# Surrogate-model predictions for known or invented materials

crystalline MoZrC₂/alumina, with 2 O/nm² at the interface was studied in ML-DFT (r2SCAN) (remark: a learned potential made the glass), where its unrelaxed work of separation equals 2.89 J/m².